We used a machine-learned model to estimate what the named method would give for every value below; these are not calculations or measurements. Some random noise has been added.

Based on ML-estimated r2SCAN, the minimum segregation energy (interface minus semiconductor interior, at the most favourable site) for the Cr_i defect at the buried interface of Pt5Ga3-covered Si(001) (remark: an idealized interface) is estimated at about -1.7 eV.
When one Cu atom in an interstitial position located at the Ge(111)/TiSi2 boundary (remark: an idealized interface) is treated with ML-estimated r2SCAN, the interface segregation energy (referenced to the dopant inside the semiconductor, negative if the best interface site attracts it) is -1.7 eV.
In the case of Li at an interstitial site at the boundary between Si(111) and a film of Mg2La (relaxed from COD 2206344) (remark: an idealized interface), the dopant segregation energy from ML-estimated r2SCAN is -0.6 eV.
Turning to Mg occupying one Si site at an interface site in the Ti2In5/SiGe(001) stack (remark: an idealized interface), the ML-estimated r2SCAN segregation energy (minimum dopant energy over interface sites minus its energy within the semiconductor) amounts to -1.96 eV.
The ML-estimated r2SCAN functional places the segregation energy per dopant atom for a substitutional Ge atom where La2Ni3 meets Si(110) (remark: an idealized interface) at -0.60 eV.
ML-estimated r2SCAN puts the energy of segregation (dopant at the optimal interface site minus dopant in the semiconductor) for the Ta/Ge(111) heterointerface hosting an interstitial Au atom (remark: an idealized interface) at about -1.73 eV.
Question: For the N_i defect sitting between the Ca5Ge3 film and the Ge(001) surface (remark: an idealized interface), what is the interfacial segregation energy in ML-estimated r2SCAN? Answer: -4.2 eV.
Note on substitutional Be on the Si site at the buried interface of TiAl3-covered Si(001) (remark: an idealized interface): segregation energy (minimum dopant energy over interface sites minus its energy within the semiconductor) with ML-estimated r2SCAN is -1.8 eV.
